These calculated values have been blurred a little, so none is exact

## HfO2 [Pca21], Al on Hf's site next to Ta on Hf's site
approximate hybrid DFT (HSE06) results
E(−1/−2) - E_VBM: 5.54 eV

## alpha-quartz SiO2 [P3221], As on Si's site next to interstitial H
approximate hybrid DFT (HSE06) results
remark: As_Si–H_i(+2) is lower with its parts further apart
E(+2/0) - E_VBM: 1.7 eV

## α-Al2O3 [R-3c], Sn on Al's site
approximate hybrid DFT (HSE06) results
E(+1/−1) - E_VBM: 5.83 eV

## monoclinic zirconium dioxide, Ca-Ca pair (Ca_Zr–Ca_Zr)
approximate hybrid DFT (HSE06) results
remark: the host may rearrange around Ca_Zr–Ca_Zr(-1); the host may rearrange around Ca_Zr–Ca_Zr(-2)
E(−1/−2) - E_VBM: 0.95 eV

## ordered Hf0.5Zr0.5O2 [Pc], Ta-Mg pair (Ta_Hf–Mg_Hf), an ordered alloy
approximate hybrid DFT (HSE06) results
remark: the host may rearrange around Mg_Hf–Ta_Hf(+2); the host may rearrange around Mg_Hf–Ta_Hf(+1)
E(+2/+1) - E_VBM: 0.82 eV

## cubic diamond (carbon), Mg at a substitutional site (Mg_C)
approximate hybrid DFT (HSE06) results
E(−1/−2) - E_VBM: 2.58 eV

## rhombohedral LAO [R-3c], N-N pair (N_O–N_O)
approximate hybrid DFT (HSE06) results
E(+2/+1) - E_VBM: 3.01 eV

## 4H-silicon carbide, H-Ge pair (H_i–Ge_Si)
approximate hybrid DFT (HSE06) results
E(+1/−1) - E_VBM: 1.89 eV

## wurtzite gallium(III) nitride [P63mc], Fe-Al pair (Fe_Ga–Al_Ga)
approximate hybrid DFT (HSE06) results
acceptor ionization energy (0/−1): 2.42 eV

## wurtzite aluminum nitride [P63mc], vacancy-Hf pair (V_N–Hf_Al)
approximate hybrid DFT (HSE06) results
E(+2/+1) - E_VBM: 2.51 eV

## beta-gallium(III) oxide, vacancy-Al pair (V_O–Al_Ga)
approximate hybrid DFT (HSE06) results
remark: Al_Ga–v_O(+2) has rearranged away from the named sites
E(+2/0) - E_VBM: 2.8 eV

## hexagonal lanthana, H-Hf pair (H_i–Hf_La)
approximate hybrid DFT (HSE06) results
remark: a level of Hf_La–H_i(-1) may be missing; a level of Hf_La–H_i(-2) may be missing
E(−1/−2) - E_VBM: 5.29 eV